Estimates for ideal, clean interfaces

We ran estimated r2SCAN+rVV10 on the P6_3/mmc MnAs(10-10)/Im-3m V(100) interface and found that its work of separation per unit area is 3.2 J/m^2.

When the Pm-3m PrCd(110)/Cmcm NiB(110) interface is calculated with estimated r2SCAN+rVV10, the work of separation per unit area is 3.1 J/m^2.

We ran estimated r2SCAN+rVV10 on Pm-3m FeNi3(100) on Cmcm NbB(010) and found that its work of separation per unit area is 4.8 J/m^2.

When La(001) on top of rock salt-structured NbN(001) is calculated with estimated r2SCAN+rVV10 (remark: this method has passed no lab check, and failed one on pairs that react), the interface separation energy is 2 J/m^2.

We ran estimated r2SCAN+rVV10 on TiAl(101) on top of CuAl2-structured Ta2Si(112) (remark: this method has passed no lab check, and failed one on pairs that react) and found that its interface separation energy is 3.7 J/m^2.

When the Cmcm ZrSi2(001)/P6_3/mmc Ru(0001) interface is calculated with estimated r2SCAN+rVV10, the work of separation per unit area is 4.3 J/m^2.

We ran estimated r2SCAN+rVV10 on the I4/mcm W5Si3(110)/P4/mmm NbIr(101) interface and found that its work of separation per unit area is 4.7 J/m^2.

We ran estimated r2SCAN+rVV10 on the Fm-3m GeTe(111)/R-3c IrF3(0001) interface and found that its work of separation per unit area is 1.2 J/m^2.

When the P6_322 Ni3N(0001)/Pm-3m VIr3(111) interface is calculated with estimated r2SCAN+rVV10, the work of separation per unit area is 5.5 J/m^2.

We ran estimated r2SCAN+rVV10 on the Fd-3m LaPt2(111)/P-62m Pd2Si(0001) interface and found that its work of separation per unit area is 3.1 J/m^2.

When R-3m NaTmS2(0001) on P4/nmm LaOF(101) is calculated with estimated r2SCAN+rVV10, the work of separation per unit area is 0.7 J/m^2.

We ran estimated r2SCAN+rVV10 on the P6_3/mmc Ta2AlC(0001)/F-43m NiMnSb(111) interface and found that its work of separation per unit area is 3.9 J/m^2.

We ran estimated r2SCAN+rVV10 on the Pm-3m NiAl(110)/Pm-3m LaSn3(100) interface and found that its work of separation per unit area is 1.9 J/m^2.

When P63/mmc Co(0001) on C2/c SnNb2O6(001) is calculated with estimated r2SCAN+rVV10 (remark: this method failed a lab check: work of separation), the work of separation per unit area is 1.5 J/m^2.

When I4/mcm BaTe2(112) on Cmc21 Sr2Nb2O7(010) is calculated with estimated r2SCAN+rVV10, the work of separation per unit area is 0.6 J/m^2.

We ran estimated r2SCAN+rVV10 on the I-43d Y2C3(100)/Fm-3m LiI(100) interface (remark: this method failed a lab check: work of separation) and found that its work of separation per unit area is 0.7 J/m^2.